Estimates, from a fitted model

# ML-estimated bulk modulus [GPa]; ML-estimated volume per atom [Å³/atom]
Co2 Mg3 72 16.69
Ba2Y0.6Gd0.4Cu3O6.85 112 13.54
F6 Fe1 H4 Mg1 N1 50 9.73
Al1 C10 Ga6 107 12.71
C1 Sn1 Ta2 [P63/mmc, No. 194] 205 15.33
Fe2 Rb1 S5 Tb1 36.4 23.5
O7 Rb3 Si2 Yb1 71 16.23
DySi0.2Cr3.8Al8 112 15.72
Ca1 Mg1 Se6 Si2 39.6 24.8
As2 Co1 O7 Sr3 Te3 53 19.39
C3 Te7 11.5 30.3
Re0.87Fe0.13 [P63/mmc, No. 194] 361 14.29
Y0.8Tm0.2 41.4 32.3
Fe3 O15 Sc3 Y4 165 12.17
F12 H12 Ni1 O6 Rb2 Zr2 23.1 11.57
V0.13Ta0.87 191 17.58